ML-r2SCAN+rVV10 with HSE06 band edges gives the Al_Mg defect in Ba2MgBiSb (space group Cmc2_1) (remark: further charges may be stable) a (0/+) charge transition level above the VBM of 1.1 eV.
ML-HSE06 gives MgCoAs2O7 (space group P1) an estimated E_gap of 4.0 eV.
ML-r2SCAN+rVV10 predicts that a (10-12) slab of SrTi5 (space group P6/mmm) has an electron work function of 3.1 eV.
ML-r2SCAN+rVV10 gives amorphous SiAsSeS (atomic ratio Si:As:Se:S = 5:10:66:19) (remark: a learned potential made the glass) a ΔE_form of 0.0 eV atom⁻¹.
ML-PBEsol predicts that Hf4GeC2 (space group Fmm2) has a bulk resistivity at room temperature of 31 uOhm cm.
ML-r2SCAN predicts that MoPb on amorphous SiO2 (remark: a learned potential made the glass) has an unrelaxed interfacial separation energy per unit area of 0.1 J/m².
ML-r2SCAN gives Al3Sn on an amorphous HfSiO4 substrate, with 7 interfacial O atoms per nm² (remark: a learned potential made the glass; this method failed a lab check) an effective work function of 4.0 eV.
ML-r2SCAN+U predicts that La4PtO8 (space group Cmmm) has an E_form of -3.1 eV atom⁻¹.